Output of a DFT surrogate for real and hypothetical materials

Q: What does ML-r2SCAN meta-GGA give for triclinic Bi7 Cr1 Nb8 O32 (P1)?
A: The energy gain of the FM state over the most stable alternative spin configuration is 0 meV per magnetic atom.

Q: What does ML-r2SCAN meta-GGA give for tetragonal Al1 Hg1 In1 O4 (I4/mmm)?
A: The total magnetic moment per atom is 0.000 μ_B/atom.

Q: What does ML-r2SCAN meta-GGA give for orthorhombic Gd1 Pd12 (Imm2)?
A: The second-order elastic constant C$_{66}$ is 46.8 GPa.

Task: estimate the ML-r²SCAN with HSE06 band edges result for a S-on-Hg antisite in orthorhombic ordered Hg$_{0.5}$Mg$_{0.5}$S (Pna2$_{1}$) (growth conditions giving the lowest defect formation energy) (remark: further charges may be stable).
Answer: ΔE$_{f}$(q = +2) with the Fermi energy at the VBM 0.51 eV

Task: estimate the ML-r2SCAN meta-GGA result for tetragonal Al1 Li5 Mg1 Si4 V5 (P4mm).
Answer: logarithmic volume derivative of the magnetic moment 3.14

Q: What does ML-r²SCAN shifted to the HSE06 gap give for triclinic C1 La2 N2 O6 Zr2 (P$\bar{1}$)?
A: The ideal solar cell efficiency for a 0.5 μm thick absorber with direct absorption only is 0.1 %.

Task: estimate the ML-r2SCAN meta-GGA result for rhombohedral Ac30 Ca1 N30 S1 (R$\bar{3}$).
Answer: ρ$_{calc}$ 9.3 g/cm3

Task: estimate the ML-r²SCAN+rVV10 result for Na3TaSe4 (P-43m).
Answer: phonon free energy at 298 K -46 meV/atom